Ti2Cu3 on 3C-SiC(001); ML-r²SCAN; interface energy: 1.05 J/m²
ScNi on GaSb (001); ML-r²SCAN; interface energy: -0.14 J/m²
Ti2Cu3 on 4H-SiC (000-1); ML-r²SCAN; interface energy: 1.15 J/m²
VCo2Ga on AlGaN2(000-1); ML-r²SCAN; interface energy: 2.39 J/m²
ZrSi2 on CdZnTe2(110); ML-r²SCAN; interface energy: 0.53 J/m²
Hf2Pd on 6H-SiC (000-1); ML-r²SCAN; interface energy: 1.17 J/m²
TiPdGe on AlP (110); ML-r²SCAN; interface energy: 0.87 J/m²
Nb on AlAs (110); ML-r²SCAN; interface energy: 0.60 J/m²
VIr3 on CdTe(001); ML-r²SCAN; interface energy: 1.46 J/m²
Pd3Sn on Si (110); ML-r²SCAN; interface energy: -0.09 J/m²
YCu2 on GaSb(110); ML-r²SCAN; interface energy: -0.56 J/m²
BaSi on AlN(000-1); ML-r²SCAN; interface energy: 1.68 J/m²
NbSi2 on BAs (110); ML-r²SCAN; interface energy: 1.72 J/m²
Y2Au on AlN (000-1); ML-r²SCAN; interface energy: 1.21 J/m²
GdSi on CdTe (001); ML-r²SCAN; interface energy: -0.19 J/m²
NbIr on β-Ga2O3(100); ML-r²SCAN; interface energy: 0.29 J/m²